At the ML-r2SCAN meta-GGA level, amorphous 90.7SiO₂–9.3Y₂O₃ (mol%) (remark: a learned potential made the glass) shows an energy of formation of -3.05 eV per atom.
At the ML-r²SCAN+D3 level, a-As₅₅Ge₃Te₂₉S₁₃ (remark: a learned potential made the glass) shows an energy of formation of 0.08 eV per atom.
According to ML-r²SCAN+D3, a-S₃₃Ge₉Sb₁₇Te₃₃Se₈ (remark: a learned potential made the glass) has an energy of formation of -0.10 eV per atom.
At the ML-r²SCAN+D3 level, a-As₄₂Si₁₆Te₃₈Se₄ (remark: a learned potential made the glass) shows an energy of formation of 0.06 eV per atom.
At the ML-r²SCAN+D3 level, a-Sb₄₅S₅₅ (remark: a learned potential made the glass) shows an energy of formation of -0.18 eV per atom.
At the ML-r2SCAN meta-GGA level, amorphous 22Y₂O₃–42.7SiO₂–35.4MgO (mol%) (remark: a learned potential made the glass) shows an energy of formation of -3.28 eV per atom.
At the ML-r2SCAN meta-GGA level, a-Al₀.₅₃Si₀.₃₆Sc₀.₁₁O₀.₉₈₅N₀.₄₆₃ (remark: a learned potential made the glass) shows an energy of formation of -2.45 eV per atom.
At the ML-r²SCAN+D3 level, a-As₄₆Te₅₄ (remark: a learned potential made the glass) shows an energy of formation of 0.12 eV per atom.
According to ML-r2SCAN meta-GGA, a-Ti₀.₆₂Ge₀.₃₈O₁.₂₁₇N₀.₅₂₂ (remark: a learned potential made the glass) has an energy of formation of -2.02 eV per atom.
According to ML-r2SCAN meta-GGA, amorphous 29.9Al₂O₃–58.4MgO–11.7TiO₂ (mol%) (remark: a learned potential made the glass) has an energy of formation of -3.01 eV per atom.
At the ML-r²SCAN+D3 level, a-Ge₁₀S₉₀ (remark: a learned potential made the glass) shows an energy of formation of -0.05 eV per atom.
According to ML-r2SCAN meta-GGA, amorphous Si78Ti22 oxide (remark: a learned potential made the glass) has an energy of formation of -2.94 eV per atom.